Estimated by a model fitted to DFT

## 4H-SiC, B<sub>C</sub>-Mg<sub>Si</sub> pair
surrogate HSE results
binding energy for B<sub>C</sub><sup>•</sup> + Mg<sub>Si</sub><sup>•</sup> -> (B<sub>C</sub>–Mg<sub>Si</sub>)<sup>••</sup> (> 0 is attractive): 1.53 eV

## hexagonal GaN, Mn<sub>Ga</sub>-Sb<sub>Ga</sub> pair
surrogate HSE results
binding energy for Mn<sub>Ga</sub><sup>×</sup> + Sb<sub>Ga</sub><sup>••</sup> -> (Mn<sub>Ga</sub>–Sb<sub>Ga</sub>)<sup>••</sup> (> 0 is attractive): 0.18 eV

## rutile TiO<sub>2</sub>, Be<sub>Ti</sub>-Sb<sub>Ti</sub> pair
surrogate HSE results
binding energy for neutral defects (> 0 is attractive): 2.56 eV

## α-quartz GeO2 (P3121), F on O's site next to interstitial Li
ML-HSE results
binding energy for neutral defects (> 0 is attractive): 3.11 eV

## β-Si<sub>3</sub>N<sub>4</sub>, I<sub>N</sub>-Zr<sub>Si</sub> pair
ML-predicted HSE results
binding energy for I<sub>N</sub><sup>×</sup> + Zr<sub>Si</sub><sup>×</sup> -> (I<sub>N</sub>–Zr<sub>Si</sub>)<sup>×</sup> (> 0 is attractive): 1.41 eV

## C (Fd-3m), Cr<sub>i</sub>-Na<sub>i</sub> pair
surrogate HSE results
binding energy for Cr<sub>i</sub><sup>•</sup> + Na<sub>i</sub><sup>•</sup> -> (Cr<sub>i</sub>–Na<sub>i</sub>)<sup>••</sup> (> 0 is attractive): -0.31 eV

## θ-Al2O3 (C2/m), B on Al's site next to Hf on Al's site
ML-estimated HSE results
binding energy for neutral defects (> 0 is attractive): 0.47 eV

## diamond cubic Si, Ge<sub>Si</sub>-Pd<sub>Si</sub> pair
surrogate HSE results
binding energy for Ge<sub>Si</sub><sup>×</sup> + Pd<sub>Si</sub><sup>•</sup> -> (Ge<sub>Si</sub>–Pd<sub>Si</sub>)<sup>•</sup> (> 0 is attractive): 0.07 eV

## o-HfO<sub>2</sub> (Pca2<sub>1</sub>), C<sub>O</sub>-Lu<sub>Hf</sub> pair
ML-estimated HSE results
binding energy for C<sub>O</sub><sup>•</sup> + Lu<sub>Hf</sub>′ -> (C<sub>O</sub>–Lu<sub>Hf</sub>)<sup>×</sup> (> 0 is attractive): 0.39 eV

## wurtzite AlN (P63mc), Be on Al's site next to Ta on Al's site
ML-HSE results
binding energy for Fermi level at the valence band maximum (> 0 is attractive): 0.22 eV

## cubic In<sub>2</sub>O<sub>3</sub>, B<sub>In</sub>-Cl<sub>O</sub> pair
estimated HSE results
binding energy for B<sub>In</sub><sup>×</sup> + Cl<sub>O</sub><sup>•</sup> -> (B<sub>In</sub>–Cl<sub>O</sub>)<sup>•</sup> (> 0 is attractive): 0.91 eV

## cubic BAs (F-43m), Sn<sub>B</sub>-Be<sub>i</sub> pair
estimated HSE results
binding energy for Fermi level at the valence band maximum (> 0 is attractive): 0.17 eV

## Ge-I, Cu<sub>i</sub>-H<sub>i</sub> pair
surrogate HSE results
binding energy for Fermi level in the middle of the gap (> 0 is attractive): 0.85 eV

## zinc-blende GaSb (F-43m), K<sub>Ga</sub>-Na<sub>Ga</sub> pair
estimated HSE results
binding energy for K<sub>Ga</sub><sup>×</sup> + Na<sub>Ga</sub>′′ -> (K<sub>Ga</sub>–Na<sub>Ga</sub>)′′ (> 0 is attractive): 0.35 eV

## MgO (Fm-3m), Na on Mg's site next to Zn on Mg's site
ML-predicted HSE results
binding energy for Na<sub>Mg</sub><sup>×</sup> + Zn<sub>Mg</sub><sup>•</sup> -> (Na<sub>Mg</sub>–Zn<sub>Mg</sub>)<sup>•</sup> (> 0 is attractive): 0.64 eV

## CaF2 (Fm-3m), Mg on Ca's site next to O on F's site
ML-estimated HSE results
binding energy for neutral defects (> 0 is attractive): 0.32 eV

## wurtzite ZnO (P63mc), C on O's site next to Ga on Zn's site
ML-predicted HSE results
binding energy for neutral defects (> 0 is attractive): 1.5 eV

## cubic Sc2O3 (Ia-3), S on O's site next to Si on Sc's site
surrogate HSE results
binding energy for S<sub>O</sub><sup>×</sup> + Si<sub>Sc</sub><sup>•</sup> -> (S<sub>O</sub>–Si<sub>Sc</sub>)<sup>•</sup> (> 0 is attractive): 1.21 eV

## zinc-blende SiGe (F-43m), N on Ge's site next to interstitial H, an ordered alloy
ML-predicted HSE results
binding energy for N<sub>Ge</sub><sup>×</sup> + H<sub>i</sub>′ -> (N<sub>Ge</sub>–H<sub>i</sub>)′ (> 0 is attractive): 1.43 eV

## InGaZnO<sub>4</sub> (P2/m), Hf<sub>In</sub>-Sn<sub>Zn</sub> pair, modeled as an ordered alloy
ML-predicted HSE results
binding energy for neutral defects (> 0 is attractive): -0.18 eV

## antiferrodistortive SrTiO<sub>3</sub>, Li<sub>i</sub>-Mn<sub>i</sub> pair
ML-estimated HSE results
binding energy for Fermi level in the middle of the gap (> 0 is attractive): -0.03 eV

## monoclinic ZrO2 (P21/c), Y on Zr's site next to interstitial Na
ML-HSE results
binding energy for Y<sub>Zr</sub><sup>×</sup> + Na<sub>i</sub><sup>•</sup> -> (Y<sub>Zr</sub>–Na<sub>i</sub>)<sup>•</sup> (> 0 is attractive): 0.17 eV

## tungstenite (WS<sub>2</sub>) (P6<sub>3</sub>/mmc), C<sub>W</sub>-P<sub>S</sub> pair
ML-HSE results
binding energy for neutral defects (> 0 is attractive): 0.87 eV

## zinc-blende GaP, S<sub>P</sub>-Zr<sub>Ga</sub> pair
ML-predicted HSE results
binding energy for neutral defects (> 0 is attractive): 0.98 eV